Output of a DFT surrogate for materials that may not exist (not simulated directly).

When amorphous Ba–B (68 at.% Ba and 32 at.% B, mass density 2.463 g cm⁻³) is calculated with ML-r2SCAN+rVV10 (remark: a learned potential made the glass), the Young's modulus is 31.1 GPa.

When amorphous Ti–Zr–Pt (39 at.% Ti, 37 at.% Zr and 24 at.% Pt) is calculated with ML-r²SCAN (remark: a learned potential made the glass; the modulus is about 15% above a fully relaxed glass's), the Young's modulus is 90 GPa.

We ran ML-r2SCAN+rVV10 on amorphous germanium gallium zinc boron oxide (Ga/(Ge+Ga+Zn+B) = 0.27, Zn/(Ge+Ga+Zn+B) = 0.18, B/(Ge+Ga+Zn+B) = 0.07) (remark: a learned potential made the glass) and found that its Young's modulus is 74 GPa.

We ran ML-r2SCAN+rVV10 on amorphous GeWON (37.8 at.% Ge, 2.8 at.% W, 9.5 at.% O and 49.8 at.% N) (remark: a learned potential made the glass) and found that its Young's modulus is 121 GPa.

When amorphous aluminum silicon germanium strontium oxide (Si/(Al+Si+Ge+Sr) = 0.24, Ge/(Al+Si+Ge+Sr) = 0.22, Sr/(Al+Si+Ge+Sr) = 0.1) is calculated with ML-r2SCAN+rVV10 (remark: a learned potential made the glass), the Young's modulus is 84 GPa.

We ran ML-r2SCAN+rVV10 on amorphous HfZrON (23.2 at.% Hf, 13 at.% Zr, 46.6 at.% O and 17.2 at.% N) (remark: a learned potential made the glass) and found that its Young's modulus is 156 GPa.

When amorphous SiAlBON (18.5 at.% Si, 12.2 at.% Al, 11.4 at.% B, 29 at.% O and 29 at.% N) is calculated with ML-r2SCAN+rVV10 (remark: a learned potential made the glass), the Young's modulus is 148 GPa.

We ran ML-r2SCAN+rVV10 on amorphous Ga–Ge–Te–Se (24 at.% Ga, 27 at.% Ge, 20 at.% Te and 29 at.% Se) (remark: a learned potential made the glass) and found that its Young's modulus is 35.4 GPa.

We ran ML-r2SCAN+rVV10 on amorphous scandium hafnium oxide (Hf/(Sc+Hf) = 0.34) (remark: a learned potential made the glass) and found that its Young's modulus is 143 GPa.

We ran ML-r2SCAN+rVV10 on amorphous In43Zn32Sr19Al6 oxide (remark: a learned potential made the glass) and found that its Young's modulus is 87 GPa.

When amorphous C71Y14Hf15 is calculated with ML-r²SCAN (remark: a learned potential made the glass; the modulus is about 15% above a fully relaxed glass's), the Young's modulus is 128 GPa.

We ran ML-r²SCAN on amorphous Ba–W–Ni (72 at.% Ba, 21 at.% W and 7 at.% Ni) (remark: a learned potential made the glass; the modulus is about 15% above a fully relaxed glass's) and found that its Young's modulus is 18.0 GPa.